AgMg (110)/ZrO2 (210) (polar orthorhombic hafnia type) / ML-r²SCAN+rVV10 (remark: this method failed a lab check) / work of separation (WoS): 1.28 J m-2
In0.625Ga0.375As0.6875P0.3125/InAs0.1875P0.8125 heterojunction (substrate: InP(001)) / ML-HSE06+SOC (remark: this method failed a lab check) / ΔE_v (first layer relative to the second layer): 0.22 eV
C2/c Ba2ZnO3(001) on P63mc ZnS(10-10) [4H polytype] / ML-r²SCAN+rVV10 with HSE06 band edges / ΔE_v (film relative to the substrate): -0.58 eV
1L-MoSSe (Se side down) contacted by Au (111) / ML-r²SCAN+rVV10 / unrelaxed work of adhesion: 0.63 J m-2
monolayer WSe2 on NbS2 / ML-r²SCAN+rVV10 with HSE06 band edges (remark: this method failed a lab check) / n-type SBH: 1.92 eV
Fm-3m PbS (110) on top of P63/mmc MoTe2 (0001) / ML-r²SCAN+rVV10 with HSE06 band edges / ΔE_v (film relative to the substrate): 0.53 eV
rhombohedral Ho2ScHfBa6Os2 in R3m, (11-20) face / ML-DFT (r2SCAN) / γ_surf: 0.40 J m-2
Sc2CrGa3 in P63/mmc, (10-10) surface / ML-DFT (r2SCAN) / work function: 3.66 eV
I-42d SiO2 (100) on top of Pnma SrSnO3 (010) / ML-r²SCAN+rVV10 with HSE06 band edges / ΔE_v (film relative to the substrate): -1.55 eV
rhombohedral Ba2MgC6O6N6 in R-3 / ML-hybrid DFT (HSE06) / predicted electronic band gap: 5.89 eV
a-TeO0.38N1.08 / ML-r²SCAN+rVV10 (remark: a learned potential made the glass) / formation energy: -0.21 eV per atom
a-Si19Sb45Se29S7 (at.%) / ML-r²SCAN+D3 (remark: a learned potential made the glass) / formation energy: -0.11 eV per atom
cubic Ru15IrSi16 in Fm-3m / ML-DFT (r2SCAN) / intraband plasma frequency: 4.93 eV
Ga2Te in P31m / ML-r²SCAN+rVV10 (remark: without LO-TO splitting) / highest optical phonon frequency at Γ: 184 1/cm
monoclinic NdLuGa2O6 in P21/m / ML-DFT (r2SCAN) / high-frequency dielectric constant ε_∞ (r2SCAN): 4.30
KGeH in P21/m / ML-r²SCAN+rVV10 / conduction-band effective mass: 0.203 m0
triclinic BaMg2CuF8 in P-1 / ML-DFT (r2SCAN) / predicted electronic band gap: 1.93 eV
Zr3Au/β-Ga2O3 (-201) Schottky contact / ML-r²SCAN with HSE06 band edges (remark: this method failed a lab check) / n-type SBH: -0.29 eV
CsB(OH)4 in C2/m / ML-r²SCAN+rVV10 / predicted electronic band gap: 5.69 eV
orthorhombic V2Mo2O11 in Pmm2 / ML-r²SCAN+U / static dielectric constant κ: 49.8
trigonal YGaTeO6 in P-31c, (10-12) face, from the bulk band edges / ML-hybrid DFT (HSE06) / ionization energy: 8.70 eV
Ni in Im-3m, dilute S solute / ML-DFT (r2SCAN) / heat of solution with respect to the pure elemental solute: 0.43 eV
triclinic RaCd4Si3H2O12 in P1 / ML-DFT (r2SCAN) / E_f: -2.15 eV per atom
triclinic ZnVSe2 in P-1 / ML-r²SCAN+rVV10 / shear elastic modulus: 28.3 GPa